Estimates, from a fitted model

Columns: ML-estimated band gap [eV]; ML-estimated polycrystalline bulk modulus [GPa]; ML-estimated thermal conductivity κ [W/(m K)]
DyTlTe2 (space group R-3m) 0.97 33 1.0
Mg6Mn0.95Co0.05O8 (space group Fm-3m) 3.02 150 8
Sr0.92Ba0.08H2 3.74 38 3.1
SiS0.2O1.8 6.97 43 4.9
Cs3BN2 2.56 22 1.1
Sr0.16Ba1.84ScSbO6 4.17 160 4.8
KLu7S11 2.36 65 2.3
CsCa0.98Tm0.02Cl2.83Br0.17 (space group Pm-3m) 7.87 25 1.0
InK6P3S14 2.92 17 0.9
KBe0.95Co0.05Br3 4.17 14 0.8
SnS1.95O0.05 2.19 30 3.6
K2CoSe2O6 3.58 44 1.7
LaBiAl2O6 3.84 160 3.1
Pb2OSeO3 3.61 37 1.0
Ge3Bi6S10Cl 1.10 37 0.56
InKCs2Cl6 4.83 18 0.73